Properties predicted by machine learning for real and hypothetical materials (not first-principles results).

Formula	Space group	Theory	Estimated band-gap deformation potential dE_g/d ln V [eV]
Mg2(GeO3)F2	Pnma, No. 62	ML-r2SCAN+U	-4.91
Ti2VGa2CuO9	P63mc	ML-r2SCAN+U	0.30
C4H18Ta2O9P2Zn	P-1, No. 2	ML-r2SCAN+rVV10	0.53
AuScW2O8	P2/c, No. 13	ML-r²SCAN	3.12
RbCsO	C2/m, No. 12	ML-r²SCAN	-3.66
K5Nb6O18	P1, No. 1	ML-r²SCAN	0.70
Y2HfGa5PO14	P3	ML-r²SCAN	-4.60
MgFe4O4(PO4)4	P-1	ML-r2SCAN+U	-0.64